Values estimated by a neural network for possibly hypothetical materials

When migration of the O vacancy in tetragonal barium tin oxide (Ba2SnO4) [I4/mmm] (ion charge: -2, path: the easiest) is calculated with ML-HSE06 on a learned potential's paths, the diffusion energy barrier is 0.55 eV.

We ran ML-r2SCAN with HSE06 band edges on interstitial H in Ba2CaWO6 [I4/m] (remark: further charges may be stable) and found that its (+/0) level relative to the valence band maximum is 3.78 eV.